## HgLi2Se2 (#137)
ML-r²SCAN, averaged at 300 K, over all directions results
average hole effective mass: 0.9 m₀

## RuTeO4F (#2)
ML-r²SCAN+U results
hole effective mass: 2.6 m₀

## Cu3In3Mn4Cs2O14 (#2)
ML-r²SCAN+U results
hole effective mass: 5 m₀

## GaHoCaO4 (#62)
ML-r2SCAN results
hole effective mass: 3.1 m₀

## Ga12O17 (P4mm)
ML-r2SCAN results
hole effective mass: 3.0 m₀

## C13H15ClS2O (P21)
ML-r²SCAN+rVV10 results
hole effective mass: 9 m₀

## PtSn2Se6 (#58)
ML-r2SCAN results
hole effective mass: 0.8 m₀

## FeInRb6F12 (#41)
ML-r²SCAN+U results
hole effective mass: 33 m₀

## Y4KCs3Te6S2 (#25)
ML-r²SCAN+rVV10 results
hole effective mass: 0.6 m₀

## Bi2IrSe4Cl (Pm)
ML-r²SCAN+rVV10 results
hole effective mass: 0.8 m₀

## NaCuPu2O8 (P-1)
ML-r2SCAN results
hole effective mass: 4 m₀

## BaKBN2O8 (#9)
ML-r2SCAN results
hole effective mass: 18 m₀

## K2CsBr3 (#164)
ML-r²SCAN+rVV10 results
hole effective mass: 3 m₀

## AuRbI2 (#166)
ML-r²SCAN+rVV10 results
hole effective mass: 2.1 m₀

## Rb4AsCl3 (#4)
ML-r²SCAN+rVV10 results
hole effective mass: 4 m₀

## RhCa2SbO6 (#14)
ML-r2SCAN results
hole effective mass: 2.8 m₀

## InBi2O4F (#10)
ML-r2SCAN results
hole effective mass: 1.4 m₀

## Np2YO6 (#2)
ML-r²SCAN+U results
hole effective mass: 8 m₀

## Hf3GeO8 (I-42m)
ML-r2SCAN results
hole effective mass: 2.5 m₀

## ZnLuRbTe3 (#63)
ML-r²SCAN+rVV10 results
hole effective mass: 0.4 m₀

## NbULiO6 (#2)
ML-r2SCAN results
hole effective mass: 4 m₀

## KLiSrCl4 (P21/m)
ML-r²SCAN+rVV10 results
hole effective mass: 1.9 m₀

## C6H12O14P2Mn (#2)
ML-r²SCAN+rVV10 results
hole effective mass: 17 m₀

## HfH8GaSe (#15)
ML-r²SCAN+rVV10 results
hole effective mass: 1.6 m₀

## V2Cl3F (#12)
ML-r²SCAN+U results
hole effective mass: 17 m₀

## CaTlRbF4 (#107)
ML-r2SCAN results
hole effective mass: 3.1 m₀

## KInC4N4 (#15)
ML-r2SCAN results
hole effective mass: 10 m₀

## MnNi3V2P6O24 (#1)
ML-r²SCAN+U results
hole effective mass: 15 m₀

## Ga3LiCs2Br12 (#2)
ML-r2SCAN results
hole effective mass: 8 m₀

## scandium dioxide (#191)
ML-r2SCAN results
hole effective mass: 1.4 m₀

## BiSc3O6 (Pc)
ML-r²SCAN+U results
hole effective mass: 2.7 m₀

## Rb2KI3 (Immm)
ML-r²SCAN+rVV10 results
hole effective mass: 2.3 m₀